A fitted model's guesses for possibly hypothetical materials (not first-principles results):

We ran ML-r2SCAN+rVV10 on RbTaOSe2 (P21, #4) and found that its mean electron effective mass is 1.0 electron masses. We ran ML-r²SCAN on ZrTiCo2Sn2 (Pm, #6) and found that its mean electron effective mass is 2.2 electron masses. We ran ML-r2SCAN+rVV10 on K2WBr4F2 (C2/m) and found that its mean electron effective mass is 16 electron masses. When Tl2WBr6 (I4/m) is calculated with ML-r2SCAN+U+rVV10, the mean electron effective mass is 1.8 electron masses. We ran ML-r²SCAN on Ag3RuF7 (Pm) and found that its mean electron effective mass is 12 electron masses. When MgCl2 (P4/n, #85) is calculated with ML-r2SCAN+rVV10, the mean electron effective mass is 0.4 electron masses. When NpTc2O6 (P-31m) is calculated with ML-r2SCAN+U, the mean electron effective mass is 6 electron masses. We ran ML-r2SCAN+rVV10 on C10H15As5Na2FeBr2 (P-1, #2) and found that its mean electron effective mass is 5 electron masses.